Estimates, from a fitted model

La2HoPO7 (Cmcm) possesses an ML-estimated hardness of 6.9 GPa.